These calculated values have been blurred a little, so none is exact

{"formula": "hexagonal boron nitride", "sg": "P6_3/mmc", "case": "diffusion of interstitial Be, +2 charge state", "xc": "approximate r2SCAN", "migration barrier in the (0 0 1) plane [eV]": 0.76}
{"formula": "B4 zinc oxide", "case": "Ga–vacancy complex (Ga_Zn–V_O)", "xc": "approximate HSE06", "complex binding energy (> 0 is attractive) for Ga_Zn^{+} + V_O^{2+} -> (Ga_Zn–V_O)^{3+} [eV]": -0.79}